Learned estimates of DFT results for real and hypothetical materials:

Calculations on a (100) slab of KTa₃O₈ (potassium tantalum oxide) (space group Cmcm) (from the bulk band edges) with ML-r2SCAN yield a valence band maximum below the vacuum level of 6.6 eV.

Calculations on LaSmGa₄O₉ (lanthanum samarium gallium oxide) (space group P3̄c1) with ML-r2SCAN (remark: without LO-TO splitting) yield a highest optical phonon frequency at Γ of 750 cm⁻¹.

Calculations on NbSe₂(0001) on Sr₂Nb₂O₇(010) with ML-r²SCAN+rVV10 (remark: this method failed a lab check) yield a work of separation of 0.4 J m⁻².

Calculations on ScNi4Sn3 (space group I4/mmm) with ML-r2SCAN yield an E_f of -0.3 eV atom⁻¹.

Calculations on LiCr2W2OF11 (space group C2) with ML-r²SCAN+U yield an E_f of -2.7 eV atom⁻¹.

Calculations on ZnGeSeO₆ (space group P1) (temperature: 300) with ML-r2SCAN yield an isotopically pure average lattice thermal conductivity at room temperature (r2SCAN, BTE) of 8 W m⁻¹ K⁻¹.

With ML-r²SCAN+D3, we obtain for Ga–Ge–Si glass (6 at.% Ga, 10 at.% Ge and 84 at.% Si) (remark: a learned potential made the glass) a formation energy per atom of -0.5 eV atom⁻¹.

Calculations on Pb₂PdSe₂O₆Cl₂ (space group P2₁/c) with ML-r2SCAN (remark: without LO-TO splitting) yield a highest optical phonon frequency at Γ of 806 cm⁻¹.